Machine-learning estimates, not calculations

We ran ML-estimated r²SCAN+rVV10 on the interface between Mg(0001) and MoO<sub>2</sub>(100) (remark: this method has passed no lab check, and failed one on pairs that react) and found that its W<sub>sep</sub> is 1.87 J/m2.

We ran ML-estimated r²SCAN+rVV10 on a WB(001)/Pt(110) stack and found that its W<sub>sep</sub> is 4.74 J/m2.

When a Cu<sub>2</sub>GeTe<sub>3</sub>(121)/HfIr<sub>3</sub>(111) stack is calculated with ML-estimated r²SCAN+rVV10, the W<sub>sep</sub> is 2.66 J/m2.

When a KHgF<sub>3</sub>(100)/cubic GaN(110) stack is calculated with ML-estimated r²SCAN+rVV10, the W<sub>sep</sub> is 2.7 J/m2.

We ran ML-estimated r²SCAN+rVV10 on a Cr<sub>3</sub>Si(100)/Sb(0001) stack and found that its W<sub>sep</sub> is 2.04 J/m2.

When RuAl(110) on HfGeO4(001) (scheelite structure) is calculated with ML-estimated r²SCAN+rVV10 (remark: this method failed a lab check: a work of adhesion's change between two substrates), the W<sub>sep</sub> is 1.55 J/m2.

When P-6m2 WC(10-10) on F-43m CuBr(110) is calculated with ML-estimated r²SCAN+rVV10 (remark: this method failed a lab check: work of separation), the W<sub>sep</sub> is 1.25 J/m2.

When P63/mcm Zr5Ge3(10-10) on Fm-3m Rh2P(100) is calculated with ML-estimated r²SCAN+rVV10, the W<sub>sep</sub> is 4.97 J/m2.

When the interface between Pb(001) and Si<sub>2</sub>N<sub>2</sub>O(110) is calculated with ML-estimated r²SCAN+rVV10 (remark: this method failed its lab check), the W<sub>sep</sub> is 0.82 J/m2.

When a TaNi<sub>3</sub>(001)/CoSn(10-10) stack is calculated with ML-estimated r²SCAN+rVV10, the W<sub>sep</sub> is 4.18 J/m2.

We ran ML-estimated r²SCAN+rVV10 on the interface between Mg(0001) and NbN(110) (remark: this method has passed no lab check, and failed one on pairs that react) and found that its W<sub>sep</sub> is 2.28 J/m2.

We ran ML-estimated r²SCAN+rVV10 on the interface between Rh(111) and MgB-terminated MgB<sub>2</sub>(10−14) (remark: this method has passed no lab check, and failed one on pairs that react) and found that its W<sub>sep</sub> is 3.85 J/m2.

When a LuRh<sub>2</sub>(110)/CrB<sub>4</sub>(100) stack is calculated with ML-estimated r²SCAN+rVV10, the W<sub>sep</sub> is 4.53 J/m2.

When a TmTl(110)/LiZn(110) stack is calculated with ML-estimated r²SCAN+rVV10, the W<sub>sep</sub> is 1.72 J/m2.

We ran ML-estimated r²SCAN+rVV10 on a cubic CdS(110)/RbSmS<sub>2</sub>(10-14) stack and found that its W<sub>sep</sub> is 0.64 J/m2.

We ran ML-estimated r²SCAN+rVV10 on a ZrTe(11-20)/Er(10-10) stack and found that its W<sub>sep</sub> is 2.01 J/m2.

We ran ML-estimated r²SCAN+rVV10 on an Os(0001)/HfIr<sub>3</sub>(100) stack and found that its W<sub>sep</sub> is 5.83 J/m2.

We ran ML-estimated r²SCAN+rVV10 on Cmc21 Ca3Ti2O7(100) on I41/a SrZnF4(001) and found that its W<sub>sep</sub> is 1.38 J/m2.

We ran ML-estimated r²SCAN+rVV10 on a MnGa(001)/tetragonal MoO<sub>2</sub>(100) stack and found that its W<sub>sep</sub> is 2.86 J/m2.

We ran ML-estimated r²SCAN+rVV10 on Pm-3m ThTe(100) on Pnma Sb2Se3(100) (remark: this method failed a lab check: work of separation) and found that its W<sub>sep</sub> is 3.38 J/m2.

We ran ML-estimated r²SCAN+rVV10 on a Li(111)/Ba<sub>2</sub>Nb<sub>5</sub>O<sub>9</sub>(001) stack and found that its W<sub>sep</sub> is 1.98 J/m2.

We ran ML-estimated r²SCAN+rVV10 on a SiTe<sub>2</sub>(0001)/PrHg(110) stack and found that its W<sub>sep</sub> is 1.71 J/m2.

We ran ML-estimated r²SCAN+rVV10 on a PtSe<sub>2</sub>(0001)/SrAg<sub>5</sub>(11-21) stack and found that its W<sub>sep</sub> is 1.04 J/m2.

When a Nb<sub>3</sub>Sn(110)/Cu<sub>6</sub>Sn<sub>5</sub>(001) stack is calculated with ML-estimated r²SCAN+rVV10, the W<sub>sep</sub> is 3.68 J/m2.